Estimated by a model fitted to DFT

Pa-3 PdAs2(110) on Pnma CaZrO3(010)
functional: estimated r²SCAN+rVV10
remark: this method failed a lab check: work of separation
ideal work of separation (W_sep): 0.7 J/m2